Neural-network predictions for known or invented materials (not first-principles results):

When the GaAsSb (81.25% Sb)/HgMgSe (12.5% Hg) heterojunction, coherently strained to (001)-oriented InAs is calculated with ML-HSE06+SOC (remark: this method failed a lab check), the CBO (Hg0.125Mg0.875Se relative to GaAs0.1875Sb0.8125) is 0.14 eV.